Machine-learning estimates, not calculations

crystal	system	method	remark	(4+/6+) defect level above the top of the valence band [eV]
monoclinic HfO₂	tungsten-silicon pair (W_Hf–Si_O)	ML-predicted HSE06	shallow levels aren't counted	2.07